According to ML-HSE06 hybrid DFT, Sr9In4Ga2Sn9 in Cmcm has a predicted bandgap energy of 0.00 eV.
At the ML-r2SCAN with HSE06's shift level, amorphous Hf97As3 oxide (remark: a learned potential made the glass; this method failed a lab check) shows a predicted band gap energy by the Tauc method of 5.31 eV.
According to ML-r2SCAN meta-GGA, Pt3Bi on amorphous ZrO2 (remark: a learned potential made the glass) has a work of adhesion W$_{ad}$ for rigid separation of 0.55 J m-2.
According to ML-r2SCAN meta-GGA, the largely disordered Ca$_3$Al/amorphous HfSiO$_4$ interface (remark: a learned potential made the glass; this method failed a lab check) has an effective work function (EWF) of 3.58 eV.
According to ML-HSE06 hybrid DFT, LaY2Zn3As3O3 in P4/nmm has a predicted bandgap energy of 1.40 eV.
According to ML-r2SCAN+rVV10 with HSE06 band edges, the Pt(001)–MgO(001) interface has a φ$_{Bn}$ of 4.21 eV.
According to an ML model of the study of adsorption in HSE06 (starting from r2SCAN's structures), the Ba$_6$InMg$_2$ (015) surface in Fmmm, orthorhombic has an energy of adsorption of CO from the Heyd–Scuseria–Ernzerhof (HSE06) functional of -1.18 eV.
At the ML-r2SCAN meta-GGA level, La$_2$N$_2$Ni in I4/mmm, tetragonal shows a plasma energy of 1.91 eV.
According to ML-r2SCAN+rVV10, the Pnma NaMgF$_3$(010)/Fm$\bar{3}$m Cu(110) interface (remark: this method failed a lab check) has a work of interfacial separation of 0.85 J m-2.
At the ML-r2SCAN meta-GGA level, the InLa$_2$N (130) surface in Cmcm, orthorhombic shows a vacuum work function of 2.78 eV.
At the ML model of a dielectric-dependent hybrid with spin–orbit coupling level, the β-Al$_{0.25}$In$_{0.5}$Ga$_{1.25}$O$_3$/β-Ga$_2$O$_3$ heterojunction, coherently strained to ($\bar{2}$01)-oriented β-Al$_{0.25}$In$_{0.25}$Ga$_{1.5}$O$_3$ (remark: this method failed a lab check) shows a CBM of β-Ga$_2$O$_3$ relative to β-Al$_{0.25}$In$_{0.5}$Ga$_{1.25}$O$_3$ of -0.05 eV.
According to ML-r2SCAN+rVV10 with HSE06 band edges, the point defect $\mathrm{Ca_{i}}$ in CaSc$_2$Te$_4$ in C2/m, monoclinic (remark: further charges may be stable) has a (+1/0) level relative to the valence band maximum of 1.08 eV.
At the ML-r2SCAN+U level, MoO$_6$SrTa in P$\bar{3}$1c, trigonal (at 300 K) shows a k$_L$ (no isotope scattering) of 2.69 W/(m·K).
According to ML-r2SCAN+rVV10, I41/amd TiO2(112) on P-6m2 WN(0001) (remark: this method failed a lab check) has a work of interfacial separation of 2.96 J m-2.
At the ML model of a dielectric-dependent hybrid with spin–orbit coupling level, the BiGa$_{0.75}$Sc$_{0.25}$O$_3$/LaScO$_3$ heterojunction, coherently strained to (001)-oriented LaIn$_{0.5}$Lu$_{0.5}$O$_3$ (remark: this method failed a lab check) shows a VBM of BiGa$_{0.75}$Sc$_{0.25}$O$_3$ relative to LaScO$_3$ of 0.76 eV.
According to ML-HSE06 with spin–orbit coupling, the AlAsP (P fraction 0.3125)/InGaAs (In fraction 0.3125) heterojunction, coherently strained to (001)-oriented GaSb (remark: this method failed a lab check) has a CBM of In$_{0.3125}$Ga$_{0.6875}$As relative to AlAs$_{0.6875}$P$_{0.3125}$ of -0.52 eV.